Estimates from a network trained on simulations for possibly hypothetical materials (not calculations):

Calculations on Al migration by the vacancy mechanism in CaYAlSiO6 (Pc) (charge: 3, path: the easiest) with ML-r²SCAN on a learned potential's paths yield a barrier height for migration of 2.88 eV.
Calculations on La vacancy diffusion in LaSbO₃ (Pnma) (ion charge: 3, path: the easiest) with ML-HSE06 on a learned potential's paths yield a barrier height for migration of 1.99 eV.
Calculations on Pdᵢ migration in V₄Pd₅ (I4/mmm) (path: the easiest) with ML-r²SCAN on a learned potential's paths yield a barrier height for migration of 0.30 eV.
Calculations on B migration by the vacancy mechanism in Hf2InB2 (Cmmm) (path: the easiest) with ML-r²SCAN on a learned potential's paths yield a barrier height for migration of 1.90 eV.